Estimates for ideal, clean interfaces

tungsten(110) on hafnium disilicide (101) was studied in surrogate r2SCAN+rVV10 (remark: this method has passed no lab check, and failed one on pairs that react), where its interfacial cleavage energy equals 3.95 J/m^2. Within surrogate r2SCAN+rVV10, cubic LaNi2(111)/hexagonal Hf5Ge3(0001) is found to have a work of separation (WoS) of 3.14 J/m^2. cubic PdCu3(100)/orthorhombic Gd3GaO6(110) was studied in surrogate r2SCAN+rVV10 (remark: this method failed a lab check: work of separation), where its work of separation (WoS) equals 1.13 J/m^2. Within surrogate r2SCAN+rVV10, Cmcm Pd3S(111) on Cmcm ZrSi2(001) is found to have a work of separation (WoS) of 3.69 J/m^2.